Crystal  Space group  Functional  Remark  Estimated band gap [eV]
Rb4ZnSnSb2Se2  #49  ML-DFT-HSE06  -  1.13
CsKMn2Br6  #40  ML-DFT-HSE06  -  4.68
CaNH  #107  ML-DD-r2SCANH with spin-orbit coupling  -  3.98
Am3CrCo2P12S17  #166  ML-DFT-HSE06  -  0.49
BaPdSnBi  #166  ML-DFT-HSE06  -  0.00
Li3PSe4  Pmn21  ML-DD-r2SCANH with spin-orbit coupling  -  3.53
Ca2Tb3YC7  #149  ML-DFT-HSE06  4f levels left out  0.00
Ba2CaBiN  #123  ML-DFT-HSE06  -  0.15